Estimated by a model fitted to DFT

ML-estimated r2SCAN+rVV10 gives Y2Ti2O7(100) covered by K2SnCl6(100) an interfacial work of separation of 0.88 J m-2.
ML-estimated r2SCAN+rVV10 gives P63/mmc K3P(10-10) on I-42m Cu2CdGeSe4(103) an interfacial work of separation of 0.94 J m-2.
ML-estimated r2SCAN+rVV10 gives HfRu(110) covered by Ni3P(101) an interfacial work of separation of 4.18 J m-2.
ML-estimated r2SCAN+rVV10 gives Nb3Si(100) covered by VN(100) an interfacial work of separation of 2.84 J m-2.
ML-estimated r2SCAN+rVV10 gives CaZn2P2(0001) covered by LuNbO4(010) an interfacial work of separation of 0.6 J m-2.
ML-estimated r2SCAN+rVV10 predicts that AgTcO4(101) covered by Ta2Se3(10-1) (remark: this method failed a lab check: work of separation) has an interfacial work of separation of 0.64 J m-2.
ML-estimated r2SCAN+rVV10 predicts that Pm-3m HoRh(111) on P4/mmm MnGa(001) has an interfacial work of separation of 3.51 J m-2.
ML-estimated r2SCAN+rVV10 gives tetragonal BaTiO3(100) covered by CaCl2(010) an interfacial work of separation of 1.05 J m-2.
ML-estimated r2SCAN+rVV10 gives Pm-3m HfRu(110) on P4/mmm PdHg(101) an interfacial work of separation of 3.12 J m-2.
ML-estimated r2SCAN+rVV10 predicts that Ag2F(01-11) covered by TaS2(0001) has an interfacial work of separation of 0.94 J m-2.
ML-estimated r2SCAN+rVV10 predicts that LuPd(110) covered by Co2AlSi2(11-20) has an interfacial work of separation of 3.26 J m-2.
ML-estimated r2SCAN+rVV10 predicts that P-3m1 Er2O2Se(01-11) on I-42d AgGaTe2(110) has an interfacial work of separation of 0.56 J m-2.
ML-estimated r2SCAN+rVV10 predicts that C2/m Ni3Sn4(001) on Im-3m Ir3Ge7(100) has an interfacial work of separation of 2.05 J m-2.
ML-estimated r2SCAN+rVV10 predicts that Pm-3m YbHg(110) on Im-3m Nb(110) has an interfacial work of separation of 2.5 J m-2.
ML-estimated r2SCAN+rVV10 predicts that Th3N4(0001) covered by Ru(0001) (remark: this method failed a lab check: work of separation) has an interfacial work of separation of 2.1 J m-2.
ML-estimated r2SCAN+rVV10 predicts that P3221 SiO2(10-10) on I-42d CdSnAs2(110) has an interfacial work of separation of 1.41 J m-2.